# Predictions of a model fitted to DFT for real and hypothetical materials (not calculations)

| compound | symmetry | case | theory | remark | result |
|---|---|---|---|---|---|
| orthorhombic Mn5Zn | Cmmm | (151) slab | ML-r2SCAN meta-GGA | - | work function 4.06 eV |
| cubic Ag (metallic silver) | Fm-3m | silicon dissolved at low concentration | ML-r2SCAN meta-GGA | - | enthalpy of solution from the pure element 0.88 eV |
| La2MnSnS6 | I4mm | - | ML-r2SCAN meta-GGA | - | G 26.7 GPa |
| monoclinic CuScSeS | C2/m | - | ML-r2SCAN meta-GGA | - | ε(0) 17.4 |
| Ti4Pt2Cu3 | P-3m1 | (01-13) surface | ML-r2SCAN meta-GGA | - | ΔE_ads(NH3) at the r²SCAN level -1.26 eV |
| Ba0.5Sr0.5ZrO3/KTaO3 interface, coherently strained to (001)-oriented KTaO3 | - | - | an ML model of a dielectric-dependent hybrid + spin-orbit coupling | this method failed a lab check | valence-band offset (Ba0.5Sr0.5ZrO3 minus KTaO3) -0.15 eV |
| orthorhombic CdP2 (cadmium diphosphide) | Pna21 | at 300 K | ML-r2SCAN+rVV10 | - | lattice thermal conductivity κ_l in the absence of isotopic disorder 9.0 W m-1 K-1 |
| Cu3Au(111) bonded to K-terminated KMgF3(001) | - | - | ML-r2SCAN+rVV10 | this method failed a lab check | work of separation 0.32 J m-2 |
| orthorhombic Sr2Al2O5 | Ima2 | - | ML-GW (G₀W₀@r2SCAN) | - | predicted E_gap 5.57 eV |
| Os(0001) contact to single-layer SnSe | - | - | ML-r2SCAN+rVV10 with HSE06 band edges | this method failed a lab check | n-type barrier height 0.72 eV |
| cubic SrSe (strontium monoselenide) | Fm-3m | V_{Se} migration, ion charge: -2, path: the easiest | ML-HSE06 on a learned potential's paths | - | migration barrier 1.83 eV |
| SiGe (78.125% Ge)/Si interface, coherently strained to (001)-oriented Si0.25Ge0.75 | - | - | ML-HSE06 + spin-orbit coupling | this method failed a lab check | valence-band offset (Si0.21875Ge0.78125 minus Si) 0.43 eV |
| SrSnO3/PbZr0.5Hf0.5O3 interface, coherently strained to (001)-oriented Ba0.5Sr0.5ZrO3 | - | - | an ML model of a dielectric-dependent hybrid + spin-orbit coupling | this method failed a lab check | valence-band offset (SrSnO3 minus PbZr0.5Hf0.5O3) -1.25 eV |
| triclinic C24H32N8O6Te2 | P-1 | - | ML-r2SCAN+rVV10 | - | electron effective mass m* 5.8 m0 |
| monoclinic Ca3IrO5 | C2/m | - | ML-PBEsol+U | - | high-frequency dielectric constant ε_∞ 7.63 |
| Mo3Te4(01-12) (R-3)/CuGaTe2(110) (I-42d) Schottky contact | - | - | ML-r2SCAN+rVV10 with HSE06 band edges | this method failed a lab check | n-type barrier height 1.00 eV |
| β-Ga2O3(001) covered by Pt2Sn3 | - | - | ML-r2SCAN meta-GGA | - | interface energy per unit area 1.31 J m-2 |
| amorphous SiAlZrOxNy (Si:Al:Zr = 77:12:11, O:N = 46:54) | - | - | ML-r2SCAN+rVV10 | a learned potential made the glass | energy of formation ΔE_f -1.96 eV/atom |
| GaTaO4 | Pbcn | interstitial Ge | an ML model of the study of a defect (r2SCAN, against HSE06's band edges) | further charges may be stable | E_form (mid-gap Fermi level, growth conditions favoring the defect) -0.18 eV |
| C10H10N4O2 | P-1 | - | ML-r2SCAN meta-GGA | - | ε(0) 4.16 |
| orthorhombic La3HfAs4 | Cmmm | - | ML-r2SCAN+rVV10 | - | ω_p 3.47 eV |
| Hf(0001) (P63/mmc)/BaSb2O6(10-11) (P-31m) Schottky contact | - | - | ML-r2SCAN+rVV10 with HSE06 band edges | this method failed a lab check | n-type barrier height 0.44 eV |
| YbMnSi | Pnma | neutral Mn vacancy, Mn-rich | ML-r2SCAN meta-GGA | - | defect formation enthalpy ΔH_f 1.36 eV |
| triclinic SrPa2Se5 | P-1 | - | ML-r2SCAN+rVV10 | - | ω_p 0.44 eV |